# Neural-network predictions for possibly hypothetical materials

Within ML-r²SCAN+rVV10, NiSb2(101) grown on SrO(100), lattice match 2 (remark: this method failed a lab check) is found to have a W_sep of 0.56 J m-2.
Cu(100) grown on Cu2HgSiTe4(001) was studied in ML-r²SCAN+rVV10 (remark: this method failed a lab check), where its W_sep equals 1.39 J m-2.
Bi2Te2Se(0001) grown on SrGeO3(10-1) was studied in ML-r²SCAN+rVV10 (remark: this method failed a lab check), where its W_sep equals 0.28 J m-2.
Within ML-r²SCAN+rVV10, SrSnO3(001) grown on CuTiO2(10-10) [P63/mmc] (remark: this method failed a lab check) is found to have a W_sep of 1.75 J m-2.
La2Hf2O7(110) grown on CdTe(100) was studied in ML-r²SCAN+rVV10 (remark: this method failed a lab check), where its W_sep equals 0.48 J m-2.
Within ML-r²SCAN+rVV10, Na(100) grown on SrMg2As2(0001) (remark: this method failed a lab check) is found to have a W_sep of 0.53 J m-2.
Within ML-r²SCAN+rVV10, CaO(100) grown on BaAg2(011) (remark: this method failed a lab check) is found to have a W_sep of 0.58 J m-2.
cubic CdS(110) grown on SrAgP(10-10) was studied in ML-r²SCAN+rVV10 (remark: this method failed a lab check), where its W_sep equals 0.73 J m-2.
Within ML-r²SCAN+rVV10, P63/m Si3N4(10-10) on Fm-3m CaF2(110) (remark: this method failed a lab check) is found to have a W_sep of 1.75 J m-2.
Within ML-r²SCAN+rVV10, F-43m BN(110) on P4/nmm LaOF(101) (remark: this method failed a lab check) is found to have a W_sep of 1.26 J m-2.
Y2C(0001) grown on Sb2S3(100) was studied in ML-r²SCAN+rVV10 (remark: this method failed a lab check), where its W_sep equals 3.04 J m-2.
Within ML-r²SCAN+rVV10, Imm2 Cu2SnTe3(010) on Pm-3m YbHg(110) (remark: this method failed a lab check) is found to have a W_sep of 1.39 J m-2.
Within ML-r²SCAN+rVV10, ZnWO4(110) grown on Si(100) (remark: this method failed a lab check) is found to have a W_sep of 1.45 J m-2.
Within ML-r²SCAN+rVV10, hexagonal CdS(11-20) grown on SrBi2O4(100) (remark: this method failed a lab check) is found to have a W_sep of 0.38 J m-2.
Within ML-r²SCAN+rVV10, CoAl(110) grown on Au(110), lattice match 4 (remark: this method failed a lab check) is found to have a W_sep of 3.05 J m-2.
YF3(010) grown on AlF3(11-20), lattice match 3 was studied in ML-r²SCAN+rVV10 (remark: this method failed a lab check), where its W_sep equals 1.19 J m-2.
Within ML-r²SCAN+rVV10, PdSi(111) grown on PtSi(101) (remark: this method failed a lab check) is found to have a W_sep of 2.85 J m-2.
Within ML-r²SCAN+rVV10, F-43m InAs(110) on Fm-3m SrF2(111) (remark: this method failed a lab check) is found to have a W_sep of 0.41 J m-2.
Within ML-r²SCAN+rVV10, Sn(110) grown on GaAs(111)B (remark: this method failed a lab check) is found to have a W_sep of 1.21 J m-2.
Pm-3m Ca3SnO(110) on R-3m NaHoS2(10-14) was studied in ML-r²SCAN+rVV10 (remark: this method failed a lab check), where its W_sep equals 0.59 J m-2.
Within ML-r²SCAN+rVV10, R-3m NiBr2(0001) on C2/c Nb2O5(100) (remark: this method failed a lab check) is found to have a W_sep of 0.26 J m-2.
ScAlN2(110) [wurtzite (10-10)] grown on Ba2ZnBi2(010) was studied in ML-r²SCAN+rVV10 (remark: this method failed a lab check), where its W_sep equals 0.88 J m-2.
Pnma PtSi(100) on P-4m2 Si3Ge(210) [diamond structure (310)] was studied in ML-r²SCAN+rVV10 (remark: this method failed a lab check), where its W_sep equals 2.55 J m-2.
BaMg2P2(0001) grown on ZnSnAs2(110), lattice match 2 was studied in ML-r²SCAN+rVV10 (remark: this method failed a lab check), where its W_sep equals 0.82 J m-2.
Within ML-r²SCAN+rVV10, cubic ZnS(110) grown on SiC2N4(110) (remark: this method failed a lab check) is found to have a W_sep of 0.37 J m-2.
TmMg(100) grown on t-ZrO2(100) was studied in ML-r²SCAN+rVV10 (remark: this method failed a lab check), where its W_sep equals 2.20 J m-2.
Cmcm CaTi2O4(001) on Fm-3m LiH(100) was studied in ML-r²SCAN+rVV10 (remark: this method failed a lab check), where its W_sep equals 1.09 J m-2.
Within ML-r²SCAN+rVV10, CsO(011) grown on CdZnTe2(100) [zincblende (110)] (remark: this method failed a lab check) is found to have a W_sep of 0.22 J m-2.
I41md TaAs(101) on P2/c Lu2WO6(001) was studied in ML-r²SCAN+rVV10 (remark: this method failed a lab check), where its W_sep equals 1.89 J m-2.
TiGe2(111) grown on Cu(111), lattice match 3 was studied in ML-r²SCAN+rVV10 (remark: this method failed a lab check), where its W_sep equals 2.38 J m-2.
Within ML-r²SCAN+rVV10, Hf3Si2(100) grown on hexagonal ZnS(11-20) (remark: this method failed a lab check) is found to have a W_sep of 2.07 J m-2.
Within ML-r²SCAN+rVV10, HfIr3(100) grown on hexagonal Ni(0001) (remark: this method failed a lab check) is found to have a W_sep of 5.06 J m-2.